quartz-structured SiO₂ (0001)/La (111) interface by ML-r2SCAN+rVV10 with HSE06 band edges -> electron barrier 1.10 eV
LaInO₃ (100)/Au (111) interface by ML-r2SCAN+rVV10 with HSE06 band edges -> electron barrier 2.10 eV